# Estimates from a network trained on simulations for materials that may not exist (not calculations)

Formula & Theory & Interface energy [J/m2] \\
\hline
YRh$_5$ deposited on β-Ga$_2$O$_3$(100) & ML-DFT-r2SCAN & -0.6 \\
Ru deposited on c-BN(110) & ML-DFT-r2SCAN & 4.4 \\
Lu$_3$Si$_5$ deposited on c-BN(001) & ML-DFT-r2SCAN & 2.9 \\
NbZn$_3$ deposited on 4H-SiC(000$\bar{1}$) & ML-DFT-r2SCAN & 1.7 \\
V$_3$Pd deposited on GaAs(100) & ML-DFT-r2SCAN & 0.6 \\
Y$_2$Au deposited on Ga$_2$AsSb(001) & ML-DFT-r2SCAN & -1.4 \\
Ni$_2$Ga$_3$ deposited on AlGaSb$_2$(110) & ML-DFT-r2SCAN & 0.9 \\
Mo5Si3 on c-BN(110) & ML-DFT-r2SCAN & 4.1 \\
NiGe deposited on AlGaSb$_2$(110) & ML-DFT-r2SCAN & 0.8 \\
V$_3$B$_2$ deposited on AlSb(001) & ML-DFT-r2SCAN & 1.6 \\
TiSb$_2$ deposited on Si(111), with P segregation & ML-DFT-r2SCAN & 0.8 \\
MoB deposited on InP(100) & ML-DFT-r2SCAN & 1.5 \\
IrTe2 on Si(110), with segregated C & ML-DFT-r2SCAN & 0.6 \\
Sc$_3$Si$_5$ deposited on InGaP$_2$(001) & ML-DFT-r2SCAN & 0.0 \\
TaS$_2$ deposited on Ga$_2$AsP(110) & ML-DFT-r2SCAN & 0.5 \\
ZrPd$_3$ deposited on ZnTe(001) & ML-DFT-r2SCAN & 1.0 \\